ML-DFT (r2SCAN) predicts that BaMg2AuIn (space group I4mm) has a bulk modulus of 42.5 GPa.

ML-DFT (r2SCAN) predicts that a (0001) slab of barium cadmium niobate (Ba3CdNb2O9) (space group P-3m1) (from the bulk band edges) has an ionization potential of 4.10 eV.

ML-DFT (r2SCAN) predicts that the (105) surface of CaNi2Ge2 (space group I4/mmm) has a surface energy of 1.12 J/m².

ML-r2SCAN+rVV10 gives CdSiSb2 (space group I-42d) a mean lattice thermal conductivity with one isotope of each element at 300 K by the Boltzmann equation in r2SCAN of 6.0 W/(m K).

ML-DFT (r2SCAN) gives Mg6Ti3Zn25Sn2Au4 (space group P4/mmm) an energy of formation of -0.16 eV per atom.

ML-HSE06+SOC gives In0.4375Al0.5625As/Hg0.5625Cd0.4375S0.875Te0.125 on InP(001) (remark: this method failed a lab check) a hole barrier from the first layer into the second of 0.29 eV.

ML-DFT (r2SCAN) predicts that the amorphous ZrO2–Pb3Mo interface (remark: a learned potential made the glass; this method failed a lab check) has an effective work function of 4.14 eV.

ML-r2SCAN+rVV10 predicts that a neutral Te-site vacancy (V_{Te}) in CsTl2Al2Sb3Te2 (space group P-4m2) (Te-rich) has a defect formation energy of 2.49 eV.

ML-hybrid DFT (HSE06) predicts that InSiAsO6 (space group P312) has an estimated band gap of 4.59 eV.

ML-hybrid DFT (HSE06) predicts that GeAs2Se5 (space group C2) has an electronic permittivity of 7.34.

ML-DFT (r2SCAN) predicts that the a-SiO2/a-HfO2 interface with Sc–Ba oxide interlayer (cation ratio 75:25) (remark: a learned potential made the glass; this method failed a lab check; the HfO2 is largely crystalline) has a threshold shift of -0.560 V.

ML-r2SCAN with HSE06 band edges gives Si substituting for Al (Si_{Al}) in ordered K0.25Na2.75AlF6 (space group R3) (in the growth that favours it most) (remark: further charges may be stable) a formation energy with Fermi level in mid gap of -0.49 eV.